Estimates for ideal, clean interfaces

crystal & functional & remark & work of separation [J/m²] \\
\hline
monoclinic Nb$_{6}$C$_{5}$(11$\bar{1}$)/fcc rhodium(111) interface & ML-r²SCAN+rVV10 & - & 4.16 \\
tetragonal Mn$_{3}$Ga(001)/L21 Co$_{2}$MnAl(100) interface & ML-r²SCAN+rVV10 & - & 5 \\
cubic hafnium dodecaboride (110)/rhombohedral lanthanum aluminate (10$\bar{1}$4) interface & ML-r²SCAN+rVV10 & this method failed a lab check: work of separation & 2.68 \\
rhombohedral barium hexafluorosilicate (10$\bar{1}$0)/tetragonal tribarium silicate (001) interface & ML-r²SCAN+rVV10 & - & 0.79 \\
P63/mmc Be(0001) on P-6m2 GaSe(0001) & ML-r²SCAN+rVV10 & this method failed a lab check: work of separation & 0.34 \\
hexagonal zirconium(10$\bar{1}$1)/orthorhombic Ag$_{3}$Sn(100) interface & ML-r²SCAN+rVV10 & - & 2.73 \\
orthorhombic Pt$_{3}$Ge$_{2}$(100)/cubic cobalt aluminide (110) interface & ML-r²SCAN+rVV10 & - & 3.45 \\
cubic YPt$_{3}$(110)/cubic strontium fluoride (110) interface & ML-r²SCAN+rVV10 & this method failed a lab check: work of separation & 1.55 \\
cubic trimolybdenum silicide (110)/bcc sodium(110) interface & ML-r²SCAN+rVV10 & - & 1.54 \\
hexagonal tungsten mononitride (10$\bar{1}$2)/tetragonal Ba$_{2}$ZrO$_{4}$(001) interface & ML-r²SCAN+rVV10 & this method failed a lab check: work of separation & 2.02 \\
orthorhombic YGe$_{3}$(001)/rhombohedral RbHoS$_{2}$(11$\bar{2}$0) interface & ML-r²SCAN+rVV10 & this method failed a lab check: work of separation & 0.76 \\
orthorhombic indium vanadate (010)/benitoite-type BaTiSi$_{3}$O$_{9}$(0001) interface & ML-r²SCAN+rVV10 & - & 1.9 \\